# A fitted model's guesses

amorphous W53Ni38Fe9 | ML-DFT-r2SCAN (remark: a learned potential made the glass) | density: 15.38 g/cm³
amorphous Co68Ta4B28 (at.%) | ML-DFT-r2SCAN (remark: a learned potential made the glass) | density: 8.82 g/cm³
amorphous Si81Ba10Ge9 oxide | ML-r2SCAN+rVV10 (remark: a learned potential made the glass) | density: 2.76 g/cm³
amorphous Ga12Te39Se49 (at.%) | ML-r2SCAN+rVV10 (remark: a learned potential made the glass) | density: 5.07 g/cm³